A fitted model's guesses for materials that may not exist:

ML-r²SCAN predicts that monoclinic ZnMg2Te3(101) surface (Cc, no. 9) has a specific surface energy of 0.4 J m-2. ML-PBEsol with spin–orbit coupling gives Zr2GaC (P63/mmc) a ρ(300 K) of 23 μΩ-cm. ML-HSE06 gives monoclinic Mo6ZrAg8O24(100) surface (C2/m, no. 12) (from the bulk band edges) an IP of 7.0 eV. ML-HSE06 with spin–orbit coupling gives the In0.3125Ga0.6875As0.125Sb0.875/In0.1875Al0.8125As0.25Sb0.75 heterojunction, pseudomorphic on GaP0.8125Sb0.1875(110) (remark: this method failed a lab check) a valence-band edge of In0.3125Ga0.6875As0.125Sb0.875 above that of In0.1875Al0.8125As0.25Sb0.75 of 0.5 eV. ML-r2SCAN+U predicts that MgCo(AsO4)(OH) (Pnma) (remark: without LO-TO splitting) has a highest Γ-point phonon frequency of 3575 cm-1. ML-RPBE gives tetragonal Sn4BaGe2(211) surface (P42/mnm, no. 136) a ΔE_O (RPBE) of -0.2 eV. ML-r²SCAN predicts that a neutral Ag vacancy in Ag (P63/mmc) (Ag-rich) has an E_f of 0.8 eV. ML-r2SCAN+rVV10 gives amorphous 83Nb2O5-17Al2O3 (mol%) (remark: a learned potential made the glass) a Young's modulus of 70 GPa.